Estimated by a model fitted to DFT

Fd-3m NdPt2(110) on Pnma Pd3B(001) was studied in ML-estimated r2SCAN+rVV10, where its work of separation equals 3.2 J/m².
Within ML-estimated r2SCAN+rVV10, a Td-TaIrTe4(001)/WC-type ZrTe(10-10) stack is found to have a work of separation of 0.3 J/m².
Within ML-estimated r2SCAN+rVV10, CuAu(101) on Mo5Si3(101) (W5Si3 structure) (remark: this method has passed no lab check, and failed one on pairs that react) is found to have a work of separation of 3.1 J/m².
Fm-3m K2Pt(111) on P63/mmc MoS2(0001) was studied in ML-estimated r2SCAN+rVV10, where its work of separation equals 0.4 J/m².
a cubic TaIr3(111)/hexagonal Pm(0001) stack was studied in ML-estimated r2SCAN+rVV10, where its work of separation equals 3.8 J/m².
a tetragonal Hf3Ge2(111)/tetragonal CuAu(110) stack was studied in ML-estimated r2SCAN+rVV10, where its work of separation equals 3.4 J/m².
Within ML-estimated r2SCAN+rVV10, P6/mmm MgB2(10-10) on Pnnm Pd2B(101) is found to have a work of separation of 3.1 J/m².
an orthorhombic V6Si5(110)/tetragonal Mo2B(101) stack was studied in ML-estimated r2SCAN+rVV10, where its work of separation equals 4.9 J/m².
a chalcopyrite CaGeN2(001)/monoclinic Sr2B2O5(001) stack was studied in ML-estimated r2SCAN+rVV10, where its work of separation equals 1.4 J/m².
a CrB-type NiB(111)/tetragonal PrOCl(001) stack was studied in ML-estimated r2SCAN+rVV10 (remark: this method failed a lab check: work of separation), where its work of separation equals 0.4 J/m².
Within ML-estimated r2SCAN+rVV10, a tetragonal SrMoO4(001)/tetragonal BiOCl(001) stack is found to have a work of separation of 0.6 J/m².
a hexagonal NbN(10-10)/cubic CoSi(100) stack was studied in ML-estimated r2SCAN+rVV10, where its work of separation equals 1.9 J/m².
Fe(110) on BeO(11−20) was studied in ML-estimated r2SCAN+rVV10 (remark: this method failed a lab check: a work of adhesion's change between two substrates), where its work of separation equals 1.2 J/m².
Within ML-estimated r2SCAN+rVV10, an α-V3S(110)/orthorhombic Ba2ZnAs2(010) stack (remark: this method failed a lab check: work of separation) is found to have a work of separation of 1 J/m².
Within ML-estimated r2SCAN+rVV10, an orthorhombic V3B4(112)/cubic Na2Se(111) stack (remark: this method failed a lab check: work of separation) is found to have a work of separation of 0.6 J/m².
P6/mmm YB2(10-11) on Fm-3m Mg2Sn(110) was studied in ML-estimated r2SCAN+rVV10 (remark: this method failed a lab check: work of separation), where its work of separation equals 1.8 J/m².
a cubic LaMg(110)/monoclinic Y2Si2O7(110) stack was studied in ML-estimated r2SCAN+rVV10 (remark: this method failed a lab check: work of separation), where its work of separation equals 1.1 J/m².
Within ML-estimated r2SCAN+rVV10, a rhombohedral LiPb(10-11)/skutterudite CoSb3(110) stack (remark: this method failed a lab check: work of separation) is found to have a work of separation of 1.4 J/m².
a B2 ErMg(100)/tetragonal FePt(100) stack was studied in ML-estimated r2SCAN+rVV10, where its work of separation equals 4.2 J/m².
a cubic Fe(100)/rutile IrO2(101) stack was studied in ML-estimated r2SCAN+rVV10, where its work of separation equals 4 J/m².
P6/mmm SrPd5(11-21) on I4/mcm Nb5Si3(110) was studied in ML-estimated r2SCAN+rVV10, where its work of separation equals 3.8 J/m².
I4/m Ti5Se4(110) on Fm-3m CaO(100) was studied in ML-estimated r2SCAN+rVV10 (remark: this method failed a lab check: work of separation), where its work of separation equals 1 J/m².
Within ML-estimated r2SCAN+rVV10, R-3m NaHoS2(10-14) on P4/nmm AgLaOS(102) is found to have a work of separation of 1 J/m².
a cubic ZrIr3(111)/C15 ZrW2(111) stack was studied in ML-estimated r2SCAN+rVV10, where its work of separation equals 5.8 J/m².